Machine-learning estimates, not calculations

estimated r2SCAN+rVV10 run on Ta3N5(001) (Cmcm) with a PtCoO2(0001) (R-3m) overlayer (remark: this method failed a lab check: work of separation) finished: work of separation per unit area = 3.52 J m⁻²
estimated r2SCAN+rVV10 run on HgI2(001) (P42/nmc) with a TiCoSb(110) (F-43m) overlayer finished: work of separation per unit area = 1.52 J m⁻²
estimated r2SCAN+rVV10 run on VB2(10-12) (P6/mmm) with a CrO2(110) (P42/mnm) overlayer finished: work of separation per unit area = 3.88 J m⁻²
estimated r2SCAN+rVV10 run on FeNi3(111) (Pm-3m) with a Ti(0001) (P63/mmc) overlayer finished: work of separation per unit area = 5.42 J m⁻²
estimated r2SCAN+rVV10 run on Fm-3m Mg2Ge(111) on Fm-3m PbTe(111) finished: work of separation per unit area = 0.81 J m⁻²
estimated r2SCAN+rVV10 run on P6/mmm TiB2(0001) on Pm-3n Nb3Pt(100) finished: work of separation per unit area = 5.42 J m⁻²
estimated r2SCAN+rVV10 run on Ca2Si(001) (Pnma) with a Pd(111) (Fm-3m) overlayer (remark: this method failed a lab check: work of separation) finished: work of separation per unit area = 3.07 J m⁻²
estimated r2SCAN+rVV10 run on Sr(111) on Ti-ended Ti2GaC(0001) (211 MAX structure) (remark: this method has passed no lab check, and failed one on pairs that react) finished: interface separation energy = 1.89 J m⁻²